Ti2SnC (space group P63/mmc), (0001) surface by an ML model of the study of adsorption in HSE06+D4 (starting from r²SCAN's structures) -> H adsorption energy (HSE06+D4) -1.69 eV
Zn13Ga3Si3Tc4W (space group Fmmm), (010) slab by ML-r2SCAN -> adsorption energy E_ads of O at the r2SCAN level -0.33 eV
Ti3Fe2Pd (space group P4/mmm), (201) surface by ML-r2SCAN -> adsorption energy E_ads of O at the r2SCAN level -2.90 eV
SnHf2SiO8 (space group I-42m), (102) slab by an ML model of the study of adsorption in HSE06 (starting from r²SCAN's structures) -> HSE06-calculated hydrogen adsorption energy ΔE_H -0.75 eV
HfFe2Ge (space group Fm-3m), (110) slab by ML-RPBE -> RPBE ΔE_ads(*C) 0.84 eV
Zr6C3N2 (space group C2/m), (010) slab by ML-r2SCAN -> r2SCAN E_ad(CO) -3.57 eV
CoIr2 (space group Immm), (110) surface by an ML model of the study of adsorption in HSE06 (starting from r²SCAN's structures) -> HSE06-calculated hydrogen adsorption energy ΔE_H -0.60 eV
Pt5PrTe (space group P212121), (011) slab by an ML model of the study of adsorption in HSE06 (starting from r²SCAN's structures) -> HSE06-calculated oxygen adsorption energy ΔE_O 1.01 eV
MnSi3Al4 (space group P4/mmm), (104) slab by ML-RPBE -> RPBE ΔE_ads(*O) -1.28 eV
Mn3Te (space group Cmcm), (010) slab by ML-RPBE -> RPBE ΔE_ads(*N) 0.19 eV
MgSr4O5 (space group Cmce), (001) slab by an ML model of the study of adsorption in HSE06 (starting from r²SCAN's structures) -> adsorption energy E_ads of OH calculated with the HSE06 hybrid functional 1.12 eV
CuScGe (space group I4/mmm), (110) slab by an ML model of the study of adsorption in HSE06+D4 (starting from r²SCAN's structures) -> O adsorption energy (HSE06+D4) -1.45 eV
CoInAs (space group Pnma), (210) slab by ML-r2SCAN -> adsorption energy E_ads of O at the r2SCAN level 0.44 eV
Zr4InSn7 (space group I-4m2), (116) surface by ML-r2SCAN -> adsorption energy E_ads of O at the r2SCAN level -1.73 eV
Pt2TaAl (space group Fm-3m), (110) surface by ML-r2SCAN -> adsorption energy E_ads of O at the r2SCAN level -1.95 eV
W2CdCaO8 (space group I-4), (001) slab by an ML model of the study of adsorption in HSE06+D4 (starting from r²SCAN's structures) -> H adsorption energy (HSE06+D4) 0.82 eV
AlCu2Co2La (space group Cmmm), (110) slab by ML-r2SCAN -> r2SCAN E_ad(NH3) -0.92 eV
AlWSi (space group C2/m), (20-1) slab by an ML model of the study of adsorption in HSE06+D4 (starting from r²SCAN's structures) -> H adsorption energy (HSE06+D4) -0.75 eV
InFe5 (space group Cmmm), (010) slab by ML-RPBE -> RPBE ΔE_ads(*H) -0.48 eV
Dy2Er3S7 (space group C2/m), (111) surface by an ML model of the study of adsorption in HSE06 (starting from r²SCAN's structures) -> HSE06-calculated oxygen adsorption energy ΔE_O -0.86 eV
Ti2ZrGe (space group Cmcm), (010) slab by ML-RPBE -> RPBE ΔE_ads(*H) -0.35 eV
CdLi2SiTe4 (space group I-42m), (100) slab by an ML model of the study of adsorption in HSE06+D4 (starting from r²SCAN's structures) -> ΔE_ads(CO) at the HSE06-D4 level -0.50 eV
HgLi3 (space group Pm-3m), (111) slab by an ML model of the study of adsorption in HSE06 (starting from r²SCAN's structures) -> adsorption energy E_ads of OH calculated with the HSE06 hybrid functional -1.86 eV
NiTmSe4 (space group Cmcm), (112) slab by ML-RPBE -> RPBE ΔE_ads(*H) -0.01 eV